These calculated values have been blurred a little, so none is exact

approximate HSE06 run on A-lanthana, nearest-neighbor Hf_La–H_i pair (remark: a level of Hf_La–H_i(-2) may be missing) finished: pairing energy (energy released on pairing) for (Hf_La-H_i)′′ formed from Hf_La′ + H_i′ = 0.02 eV